ML-r2SCAN+rVV10 gives Rb₂CuAu₂C₃S₄ (P-1) a hole effective mass of 1.59 m0. ML-r2SCAN+U gives MgTi₃V₃Pb₃O₁₅ (P-42m) a hole effective mass of 5.4 m0. ML-r²SCAN predicts that LiLaSbH (P4/nmm) has a hole effective mass of 0.33 m0. ML-r²SCAN gives Li₂Y₅Sc₃Sn₂Sb₆Pt₈ (P3m1) a hole effective mass of 0.42 m0.